ML estimates for possibly hypothetical materials (not calculations):

| Crystal | Space group | System | Functional | Remark | Result |
|---|---|---|---|---|---|
| Co45Fe27Nb16Y12 metallic glass | - | - | ML-r²SCAN | a learned potential made the glass | density 7.66 g/cm³ |
| Y2Hf3Mg3Ag4 | C2/m | - | ML-r²SCAN | - | predicted band gap 0.00 eV |
| film of hexagonal WB2(0001) on cubic TiPtGe(110) | - | - | ML-r²SCAN+rVV10 with HSE06 band edges | this method failed a lab check | electron barrier 0.89 eV |
| LiScZrS4 | Cm | - | ML-r²SCAN | - | electron effective mass 0.66 m_e |
| Ni3Y on an amorphous Al2O3 substrate | - | - | ML-r²SCAN | a learned potential made the glass; this method failed a lab check | effective work function 3.71 eV |
| N-terminated diamond(110)–Gd5Si3 interface | - | - | ML-r²SCAN with HSE06 band edges | this method failed a lab check; 4f levels left out | electron barrier 2.58 eV |
| Au in Ni at 900 K | - | - | ML-r²SCAN | - | free energy of segregation to grain boundaries -0.59 eV |
| a-Ge42Se47Te11 | - | - | an ML model of a learned potential | - | density 4.63 g/cm³ |
| Sr2Si3O6(WO3)2 | P213 | - | ML-r²SCAN | - | bulk modulus 106 GPa |
| ordered Cr2Al0.5Ga0.5C | P-6m2 | - | ML-r²SCAN | - | shear modulus 118 GPa |
| Sc4In2GaTe4 | Cmc21 | - | ML-r²SCAN | - | shear modulus 29.5 GPa |
| Be4MnO5 | P-1 | - | ML-r²SCAN+U | without LO-TO splitting | highest zone-center phonon 905 cm-1 |
| Cu2ZnGeTe3S | Cm | interstitial F, in the growth that favours it most | ML-r²SCAN+rVV10 with HSE06 band edges | further charges may be stable | formation energy with Fermi level in mid gap 1.13 eV |
| CdZnTe2(110)–Au3Cu interface | - | - | ML-r²SCAN | - | interface energy 0.65 J/m² |
| GdTaO4 | C2/m | - | ML-r²SCAN | - | hole mass 4.2 m_e |
| BiAsO4 | I41/amd | interstitial Bi, in the growth that favours it most | ML-r²SCAN with HSE06 band edges | further charges may be stable | formation energy with Fermi level in mid gap 3.29 eV |